Estimates for ideal, clean interfaces

{"formula": "tetragonal MnIr(112) on cubic SrO(100)", "xc": "estimated r2SCAN+rVV10", "remark": "this method failed a lab check: work of separation", "ideal work of separation [J/m²]": 1.31}
{"formula": "monoclinic NbTe2(10-1) on cubic ZnS(100)", "xc": "estimated r2SCAN+rVV10", "remark": "this method failed a lab check: work of separation", "ideal work of separation [J/m²]": 0.35}
{"formula": "cubic ZrRu(111) on tetragonal CrO2(101)", "xc": "estimated r2SCAN+rVV10", "ideal work of separation [J/m²]": 3.87}
{"formula": "Ni2Si(101) (Co2Si structure) with an Au(111) overlayer", "xc": "estimated r2SCAN+rVV10", "remark": "this method has passed no lab check, and failed one on pairs that react", "ideal work of separation [J/m²]": 2.74}
{"formula": "Pm-3m TmIn3(111) on P4/mmm PdHg(110)", "xc": "estimated r2SCAN+rVV10", "ideal work of separation [J/m²]": 1.98}
{"formula": "Cmcm LaRh(111) on Fm-3m CsF(100)", "xc": "estimated r2SCAN+rVV10", "remark": "this method failed a lab check: work of separation", "ideal work of separation [J/m²]": 0.58}
{"formula": "bcc V(110) on tetragonal BaSe3(100)", "xc": "estimated r2SCAN+rVV10", "remark": "this method failed a lab check: work of separation", "ideal work of separation [J/m²]": 3.59}
{"formula": "hexagonal HfB2(10-11) on orthorhombic SrCaGe(001)", "xc": "estimated r2SCAN+rVV10", "remark": "this method failed a lab check: work of separation", "ideal work of separation [J/m²]": 1.69}
{"formula": "cubic FeCo(110) on palmierite-type Ba3V2O8(01-12)", "xc": "estimated r2SCAN+rVV10", "remark": "this method failed a lab check: work of separation", "ideal work of separation [J/m²]": 0.89}
{"formula": "Pnma PdSi(111) on P-3m1 Pr2O3(0001)", "xc": "estimated r2SCAN+rVV10", "remark": "this method failed a lab check: work of separation", "ideal work of separation [J/m²]": 1.37}
{"formula": "P-3m1 HfS2(0001) on Fm-3m LiI(111)", "xc": "estimated r2SCAN+rVV10", "ideal work of separation [J/m²]": 0.28}
{"formula": "Heusler Co2MnSn(111) on cubic PbS(111)", "xc": "estimated r2SCAN+rVV10", "remark": "this method failed a lab check: work of separation", "ideal work of separation [J/m²]": 1.92}
{"formula": "P63/mmc Ti2AlC(0001) on I4/mcm Cr5B3(112)", "xc": "estimated r2SCAN+rVV10", "ideal work of separation [J/m²]": 5.09}
{"formula": "tetragonal TaO2(101) on hexagonal YB2(10-11)", "xc": "estimated r2SCAN+rVV10", "ideal work of separation [J/m²]": 2.73}
{"formula": "cubic LaZn(100) on orthorhombic In4Se3(100)", "xc": "estimated r2SCAN+rVV10", "remark": "this method failed a lab check: work of separation", "ideal work of separation [J/m²]": 2.27}
{"formula": "I4/mmm ZrH2(101) on Cmcm CaAg(001)", "xc": "estimated r2SCAN+rVV10", "ideal work of separation [J/m²]": 1.36}